Approximate values: calculated results with some random noise added.

Property: segregation energy per defect; system: a Σ17(530) grain boundary in W with F at interstitial site 1, S at interstitial site 3 and a vacancy at the tight site; approximate r2SCAN meta-GGA value: about -3.3 eV.
The approximate HSE06 hybrid DFT binding energy (positive if they attract) (between neutral defects) for the (In_Ga–Ge_Ga) defect complex in beta-Ga2O3 is about 0.24 eV.
The approximate HSE06 + spin-orbit coupling value of the electron barrier from the first layer into the second for Hg0.5625Zn0.4375S/Zn0.375Cd0.625S on GaAs(001) is 0.6 eV.
We consider B on N's site next to interstitial H in h-BN (P63/mmc) (remark: B_N–H_i(-3) may not be converged; at or just beyond a band edge in HSE06), for which the approximate r2SCAN meta-GGA transition level above valence band (-1/-3) is 5.73 eV.
The approximate r2SCAN meta-GGA functional places the segregation energy per defect for a Σ5(210) grain boundary in Cu with Si in hole 1, in a 2-fold cell at about -0.73 eV.
In the approximate r2SCAN meta-GGA description of migration of the Ni interstitial in Ge (Fd-3m, diamond-cubic, net charge 0), the migration barrier (in all three dimensions) is 0.37 eV.
